Estimates from a network trained on simulations (not calculations).

With ML-DFT-r2SCAN, we obtain for a dilute Fe solute in Zn [Fm-3m] a heat of solution from its element of 0.48 eV.
With ML-DFT-r2SCAN, we obtain for NiW on top of amorphous HfO2 (remark: a learned potential made the glass; this method failed a lab check) an effective work function of 4.11 eV.
With ML-r2SCAN+rVV10, we obtain for In4Sn8Sb5 [R-3m] a bulk modulus of 46.9 GPa.
Calculations on the (0001) surface plane of ScNaS2 [R-3m] with ML-DFT-r2SCAN yield a surface energy of 0.63 J/m².
Calculations on Rh3Co2Fe3 [Pmc21] with ML-DFT-r2SCAN yield a resistivity at 300 K of 9.7 μΩ cm.
Calculations on the (131) surface plane of In3Sc2LaSe6 [C2/m] (from the bulk band edges) with ML-r2SCAN+rVV10 yield an ionization potential of 3.57 eV.
With ML-DFT-r2SCAN, we obtain for the NiSi/AlN(0001) contact an interface energy of 2.16 J/m².
With ML-DFT-r2SCAN, we obtain for NaGeSbTe3 [P3m1] a shear modulus of 19.9 GPa.